Surrogate-model predictions

| crystal | space group | system | functional | result |
|---|---|---|---|---|
| alpha-Ge | - | substitutional Sb impurity paired with a substitutional Ga impurity | ML-predicted HSE06 hybrid DFT | pairing energy (neutral pair from neutral constituents, > 0 is attractive) 1.19 eV |
| magnesium oxide MgO | Fm-3m | S atom occupying an O lattice site paired with a N atom occupying an O lattice site | ML-predicted HSE06 hybrid DFT | pairing energy (N_O^{+} + S_O^{+} → (N_O–S_O)^{2+}, > 0 is attractive) 1.38 eV |
| rutile TiO2 | P42/mnm | Cu on Ti's site next to a vacancy of Ti | ML-HSE06 hybrid DFT | pairing energy (neutral pair from neutral constituents, > 0 is attractive) 0.66 eV |
| zinc-blende CdTe | F-43m | N on Te's site next to Si on Cd's site | ML-predicted HSE06 hybrid DFT | pairing energy (neutral pair from neutral constituents, > 0 is attractive) 1.93 eV |
| α-Al2O3 | - | C interstitial paired with a Zr atom occupying an Al lattice site | estimated HSE06 hybrid DFT | pairing energy (Zr_Al^{+} + C_i^{-} → (Zr_Al–C_i)^{0}, > 0 is attractive) 1.78 eV |
| w-AlN | - | Ca atom occupying an Al lattice site paired with an Ag atom occupying an Al lattice site | ML-HSE06 hybrid DFT | pairing energy (neutral pair from neutral constituents, > 0 is attractive) 0.48 eV |
| hafnium zirconium oxide HfZrO4 | Pc | Mn atom occupying a Zr lattice site paired with a K atom occupying a Zr lattice site, compositionally ordered alloy | ML-estimated HSE06 hybrid DFT | pairing energy (K_Zr^{0} + Mn_Zr^{0} → (K_Zr–Mn_Zr)^{0}, > 0 is attractive) 1.04 eV |
| tetragonal SrTiO3 | I4/mcm | F interstitial paired with a Br atom occupying an O lattice site | ML-HSE06 hybrid DFT | pairing energy (neutral pair from neutral constituents, > 0 is attractive) 3 eV |
| C | Fd-3m | substitutional O impurity paired with a substitutional Bi impurity | ML-HSE06 hybrid DFT | pairing energy (neutral pair from neutral constituents, > 0 is attractive) 5.08 eV |
| zinc-blende AlAs | - | Ni interstitial paired with a Te atom occupying an As lattice site | estimated HSE06 hybrid DFT | pairing energy (Te_As^{+} + Ni_i^{0} → (Te_As–Ni_i)^{+}, > 0 is attractive) 0.09 eV |
| baddeleyite-type HfO2 | - | Ta atom occupying a Hf lattice site paired with a Br atom occupying an O lattice site | ML-estimated HSE06 hybrid DFT | pairing energy (Br_O^{+} + Ta_Hf^{0} → (Br_O–Ta_Hf)^{+}, > 0 is attractive) 0.32 eV |
| wurtzite GaN | P63mc | Mn interstitial paired with a N vacancy | ML-HSE06 hybrid DFT | pairing energy (V_N^{0} + Mn_i^{0} → (V_N–Mn_i)^{0}, > 0 is attractive) 2.13 eV |
| β-Si3N4 | - | N vacancy paired with a Te atom occupying a N lattice site | surrogate HSE06 hybrid DFT | pairing energy (Te_N^{+} + V_N^{0} → (Te_N–V_N)^{+}, > 0 is attractive) 1.36 eV |
| HfSiO4 | I41/amd | Cl on O's site next to Sn on Hf's site | estimated HSE06 hybrid DFT | pairing energy (Cl_O^{0} + Sn_Hf^{2-} → (Cl_O–Sn_Hf)^{2-}, > 0 is attractive) 0.97 eV |
| cubic ZnS | - | Sb atom occupying a Zn lattice site paired with a Lu atom occupying a Zn lattice site | ML-predicted HSE06 hybrid DFT | pairing energy (Fermi energy at the conduction band edge, > 0 is attractive) 0.45 eV |
| zinc-blende SiGe | F-43m | Sc on Si's site next to interstitial H, an ordered alloy | surrogate HSE06 hybrid DFT | pairing energy (Sc_Si^{-} + H_i^{+} → (Sc_Si–H_i)^{0}, > 0 is attractive) 0.83 eV |
| copper oxide Cu2O | Pn-3m | Sn atom occupying a Cu lattice site paired with a Cl atom occupying an O lattice site | ML-predicted HSE06 hybrid DFT | pairing energy (Cl_O^{+} + Sn_Cu^{+} → (Cl_O–Sn_Cu)^{2+}, > 0 is attractive) -0.87 eV |
| beta-SiC | - | Cu interstitial paired with a Cu atom occupying a C lattice site | ML-estimated HSE06 hybrid DFT | pairing energy (Cu_C^{0} + Cu_i^{+} → (Cu_C–Cu_i)^{+}, > 0 is attractive) 0.95 eV |
| bixbyite In2O3 | - | S atom occupying an O lattice site paired with a N atom occupying an O lattice site | surrogate HSE06 hybrid DFT | pairing energy (Fermi energy at mid-gap, > 0 is attractive) 1.3 eV |
| A-type La2O3 | - | F interstitial paired with an In atom occupying a La lattice site | ML-HSE06 hybrid DFT | pairing energy (Fermi energy at mid-gap, > 0 is attractive) 0.31 eV |
| alpha-quartz SiO2 | P3221 | Si vacancy paired with a B atom occupying a Si lattice site | ML-predicted HSE06 hybrid DFT | pairing energy (B_Si^{-} + V_Si^{3-} → (B_Si–V_Si)^{4-}, > 0 is attractive) -1.23 eV |
| zinc-blende InP | F-43m | Ag on In's site next to Ni on In's site | ML-estimated HSE06 hybrid DFT | pairing energy (Ag_In^{-} + Ni_In^{0} → (Ag_In–Ni_In)^{-}, > 0 is attractive) 0.35 eV |
| hexagonal BN | - | Sc atom occupying a B lattice site paired with a Nb atom occupying a B lattice site | ML-HSE06 hybrid DFT | pairing energy (Fermi energy at the conduction band edge, > 0 is attractive) 0.94 eV |
| 2H-MoS2 | - | Mo vacancy paired with an Y atom occupying a Mo lattice site | ML-predicted HSE06 hybrid DFT | pairing energy (Fermi energy at the conduction band edge, > 0 is attractive) 0.17 eV |
| Si2N2O | Cmc21 | Cd on Si's site next to N on O's site | estimated HSE06 hybrid DFT | pairing energy (neutral pair from neutral constituents, > 0 is attractive) 1.54 eV |
| diamond cubic Si | Fd-3m | Bi on Si's site next to interstitial Na | estimated HSE06 hybrid DFT | pairing energy (Fermi energy at the valence band edge, > 0 is attractive) -0.34 eV |
| zinc-blende GaAs | F-43m | Si on Ga's site next to interstitial Cu | ML-predicted HSE06 hybrid DFT | pairing energy (Si_Ga^{+} + Cu_i^{-} → (Si_Ga–Cu_i)^{0}, > 0 is attractive) 0.71 eV |
| wurtzite ZnO | - | La atom occupying a Zn lattice site paired with a Be atom occupying a Zn lattice site | surrogate HSE06 hybrid DFT | pairing energy (Fermi energy at mid-gap, > 0 is attractive) 0.31 eV |
| monoclinic ZrO2 | P21/c | antisite O on the Zr sublattice paired with an As atom occupying an O lattice site | ML-predicted HSE06 hybrid DFT | pairing energy (As_O^{5+} + O_Zr^{2+} → (As_O–O_Zr)^{7+}, > 0 is attractive) 2.3 eV |
| β-Ga2O3 | C2/m | Ga vacancy paired with an I atom occupying an O lattice site | estimated HSE06 hybrid DFT | pairing energy (I_O^{+} + V_Ga^{+} → (I_O–V_Ga)^{2+}, > 0 is attractive) 4.06 eV |
| indium gallium zinc oxide InGaZnO4 | P2/m | Na atom occupying a Ga lattice site paired with a Ge atom occupying an In lattice site, compositionally ordered alloy | ML-estimated HSE06 hybrid DFT | pairing energy (Ge_In^{+} + Na_Ga^{0} → (Ge_In–Na_Ga)^{+}, > 0 is attractive) 0.46 eV |
| rhombohedral LaAlO3 | R-3c | Ge on Al's site next to Mo on La's site | ML-predicted HSE06 hybrid DFT | pairing energy (Ge_Al^{+} + Mo_La^{0} → (Ge_Al–Mo_La)^{+}, > 0 is attractive) 0.05 eV |